| crystal | space group | theory | ideal PCE at 0.5 μm absorber thickness (direct transitions only) [%] |
|---|---|---|---|
| RbK₂UBr₆ (rubidium potassium uranium bromide) | R3 | ML-r2SCAN+U shifted to the HSE06 gap | 1.5 |